triclinic BiLi5O7Zn3 in P1, (0 1 1) facet, from the bulk band edges by ML-r²SCAN => ionization potential 4.76 eV
monoclinic O3SiV in C2/c, (2 2 -1) facet, from the bulk band edges by ML-HSE06 => ionization potential 4.71 eV
monoclinic NiO7Sc4 in C2/c, (0 0 1) facet, from the bulk band edges by ML-r²SCAN => ionization potential 6.09 eV
monoclinic As7Ba2Cl in P21/m, (0 0 1) facet, from the bulk band edges by ML-r2SCAN+rVV10 => ionization potential 4.47 eV
tetragonal Be2O3Zn in I-4m2, (1 0 0) facet, from the bulk band edges by ML-HSE06 => ionization potential 7.25 eV
monoclinic Mo2O7Zn in P21/c, (0 1 0) facet, from the bulk band edges by ML-r²SCAN => ionization potential 8.75 eV
monoclinic CsF6ORe in P21/c, (0 1 0) facet, from the bulk band edges by ML-r²SCAN => ionization potential 8.74 eV
CsLa2CuS4 in Cmcm, (100) surface, from the bulk band edges by ML-HSE06 => ionization potential 4.72 eV
HgZn2S2Se in Cmc21, (100) surface, from the bulk band edges by ML-r2SCAN+rVV10 => ionization potential 5.95 eV
orthorhombic calcium silicon nitride in Cmce, (0 0 1) facet, from the bulk band edges by ML-HSE06 => ionization potential 5.61 eV
tetragonal In3MoP2Se2 in P-4m2, (1 1 1) facet, from the bulk band edges by ML-HSE06 => ionization potential 5.03 eV
tetragonal FeGeNa2S4 in I-4, (1 1 2) facet, from the bulk band edges by ML-HSE06 => ionization potential 6.00 eV
monoclinic GaLaO5Zr in C2/c, (1 1 -1) facet, from the bulk band edges by ML-r²SCAN => ionization potential 6.23 eV
HgZn4Se5 in I-4m2, (1110) surface, from the bulk band edges by ML-HSE06 => ionization potential 6.02 eV
tetragonal P2SrZn2 in I4/mmm, (1 0 3) facet, from the bulk band edges by ML-HSE06 => ionization potential 4.05 eV
monoclinic BeMgO4Si in Pc, (1 0 0) facet, from the bulk band edges by ML-HSE06 => ionization potential 8.09 eV
Li2Ca4Si4O13 in P-1, (111) surface, from the bulk band edges by ML-r²SCAN => ionization potential 5.76 eV
orthorhombic CCl5Na2OOs in Pnma, (1 0 0) facet, from the bulk band edges by ML-r2SCAN+rVV10 => ionization potential 6.64 eV
tetragonal AgIn5Se8 in P-42m, (1 0 2) facet, from the bulk band edges by ML-r²SCAN => ionization potential 5.76 eV
monoclinic F6NbSr in C2, (1 0 0) facet, from the bulk band edges by ML-r²SCAN => ionization potential 4.50 eV
KHSeO3 in P-1, (101) surface, from the bulk band edges by ML-r²SCAN => ionization potential 6.18 eV
BaSr4O5 in I4/m, (301) surface, from the bulk band edges by ML-HSE06 => ionization potential 4.29 eV
orthorhombic Ca2FeO3 in Pnma, (1 0 1) facet, from the bulk band edges by ML-r²SCAN => ionization potential 2.87 eV
Sc2(WO3)(WO4)(TeO3) in P21/c, (001) surface, from the bulk band edges by ML-HSE06 => ionization potential 7.41 eV